Q: What does ML-r2SCANh give for MgCd2Se2S (#36)?
A: The electronic permittivity is 5.01.

Q: What does ML-PBEsol+U give for CuSb3(PO4)6 (R3)?
A: The electronic permittivity is 3.61.